Task: estimate the ML-r2SCAN result for BiIn2O3F3 (P21212).
Answer: modulus of rigidity (G) 41.1 GPa